ML estimates for materials that may not exist

Calculations on Nb3TeICl6 (space group P3m1) with ML-r²SCAN+D4 yield a bulk modulus of 24.1 GPa.